BiGa/a-ZrO2 interface, with 7 interfacial O atoms per nm² by ML-r2SCAN (remark: a learned potential made the glass; this method failed a lab check) → effective work function (EWF) 4.60 eV
junction between PbHf0.75Ge0.25O3 and LaAl0.25Sc0.75O3, strained to K0.5Ag0.5NbO3 (001) by an ML model of a dielectric-dependent hybrid + SOC (remark: this method failed a lab check) → conduction band step from PbHf0.75Ge0.25O3 to LaAl0.25Sc0.75O3 2.43 eV
junction between Al0.125Ga0.875P and In0.1875Ga0.8125P, strained to GaAs (110) by ML-HSE06 + SOC (remark: this method failed a lab check) → valence band step from In0.1875Ga0.8125P to Al0.125Ga0.875P -0.02 eV
Ba5NiIn2 (space group No. 55) by ML-r2SCAN → Drude plasma frequency 1.58 eV
Ge (100)–HfRu interface by ML-r2SCAN → interfacial energy σ 1.13 J m⁻²
CsGeC2O5(001) (space group No. 62), from the bulk band edges by ML-r2SCAN → ionization potential 5.72 eV
Ba2LuAtO6 (space group No. 160) by ML-r2SCAN → bulk modulus B 111 GPa
YNb32Sn7B16S8 (space group No. 187) by ML-r2SCAN → E_form -0.79 eV per atom
a-Y0.7Fe0.3O1.5 deposited on GaN by ML-r²SCAN with hybrid band edges (remark: a learned potential made the glass; this method failed a lab check) → conduction band step from GaN to Y0.7Fe0.3O1.5 1.33 eV
Ba3In2Te2S4 (space group No. 4) by ML-r2SCAN → bulk modulus B 29.9 GPa
CsInS2 (space group P-3m1) by ML-r2SCAN → high-frequency dielectric constant ε_∞ (r2SCAN) 4.52
CaMgB2H2O6 (space group No. 114) by ML-r2SCAN → E_form -2.43 eV per atom
MnNi6Sn (space group No. 123) by ML-r2SCAN → Drude plasma frequency 4.63 eV
amorphous Ge–As–Te–Se (28 at.% Ge, 12 at.% As, 32 at.% Te and 28 at.% Se) by ML-r²SCAN with HSE06's shift (remark: a learned potential made the glass; this method failed a lab check) → predicted E_g (Tauc) 0.85 eV
Ag2Cs2 (space group No. 189), evaluated at temperature T = 300 K by ML-r2SCAN → lattice thermal conductivity κ_pure of isotopically pure material 0.43 W/m·K
Mg2VF3 (space group No. 71) by ML-HSE06, on the structure from r²SCAN+U → optical dielectric constant 2.95